Neural-network predictions for materials that may not exist (not simulated directly).

ML-DFT (r2SCAN) run on Nb2Cr3Al [R-3m] finished: predicted energy gap = 0.00 eV
ML-r²SCAN+rVV10 with HSE06 band edges run on Pn-3m SiC2N4(110) on I-42d CuPN2(100) finished: barrier height for holes going from SiC2N4 to CuPN2 = -1.25 eV
ML-r²SCAN+rVV10 with HSE06 band edges run on Imm2 Cu2SnTe3(010) on I4/mmm bismuth oxyselenide (103) (remark: this method failed a lab check) finished: electron barrier height = -0.36 eV
ML-DFT (r2SCAN) run on Sc2ZnSn [P4/mmm] finished: modulus of elasticity in shear = 42.9 GPa
ML-DFT (r2SCAN) run on MgAgAs-type PrNiBi finished: mh* = 0.318 m0
ML-DFT (r2SCAN) run on Sr2K2TeSeF2 [P4mm] finished: conduction-band effective mass = 0.38 m0
ML-DFT (r2SCAN) run on Sc2Pt4MnAl [P-3m1] finished: incompressibility = 157 GPa
ML-r²SCAN+U run on Bi2LaTi3O9 [Cmmm], neutral Bi monovacancy (VBi), Bi-rich conditions finished: ΔEf = -0.68 eV